Output of a DFT surrogate for materials that may not exist

Within ML-r2SCAN, Ag5Nb3 (C2/m) is found to have a Drude plasma energy ħΩ_p of 4.1 eV.
PdSi(011) (Pnma) on top of BaMoO4(101) (I41/a), lattice match 2 was studied in ML-r²SCAN+rVV10 with HSE06 band edges (remark: this method failed a lab check), where its Schottky barrier to the conduction band equals 0.8 eV.
Within an ML model of a learned potential, glassy CaGeS (atomic ratio Ca:Ge:S = 69:11:20) is found to have a density ρ of 3.5 g/cm^3.
Within ML-r²SCAN+rVV10, glassy P–B–Al–O (15.5 at.% P, 11.1 at.% B, 7.1 at.% Al and 66.2 at.% O) (remark: a learned potential made the glass) is found to have a density ρ of 2.3 g/cm^3.